LaScO3/Sr0.5Pb0.5Hf0.75Ge0.25O3 on PbHfO3(001) by an ML model of a dielectric-dependent hybrid+SOC (remark: this method failed a lab check) → CBO (Sr0.5Pb0.5Hf0.75Ge0.25O3 relative to LaScO3) -1.06 eV
In(101)–NaCl(110) interface by ML-r2SCAN+rVV10 with HSE06 band edges → φBn 2.55 eV